Machine-learning estimates, not calculations

hexagonal C(0001) on a ZrSi2(010) substrate / ML-r²SCAN+rVV10 / work of separation per unit area 1.04 J m-2
Cmc21 Mg2PN3(100) on Fddd RuAl2(111) / ML-r²SCAN+rVV10 / work of separation per unit area 1.74 J m-2
WSi2(110) on an Ag(110) substrate / ML-r²SCAN+rVV10 / work of separation per unit area 2.3 J m-2
Na2Te(111) on a MgAl2Se4(0001) substrate / ML-r²SCAN+rVV10 / work of separation per unit area 0.18 J m-2
Co2FeAl(111) on a RbHoSe2(0001) substrate / ML-r²SCAN+rVV10 (remark: this method failed a lab check: work of separation) / work of separation per unit area 0.39 J m-2
Ni3P(110) on a V8N(110) substrate / ML-r²SCAN+rVV10 / work of separation per unit area 4.54 J m-2
Os(0001) on a Ni(100) substrate / ML-r²SCAN+rVV10 / work of separation per unit area 5.64 J m-2
Fm-3m TaN(100) on P63/mmc WB2(10-12) / ML-r²SCAN+rVV10 / work of separation per unit area 3.74 J m-2